# A fitted model's guesses for possibly hypothetical materials (not first-principles results)

N6 Sc3 W1 Y2 (space group R3m) was studied in ML-r²SCAN, where its shear modulus equals 156 GPa.

Within ML-r²SCAN, Ag1 Cd2 Ge2 Li3 Se8 (space group P-1) is found to have a shear modulus of 13.4 GPa.

In2 Mn3 Pd2 (space group Pa-3) was studied in ML-r²SCAN, where its shear modulus equals 37.4 GPa.

Bi1 Br7 Mg1 Se2 Sn3 (space group P2/m) was studied in ML-r2SCAN+rVV10, where its shear modulus equals 10.4 GPa.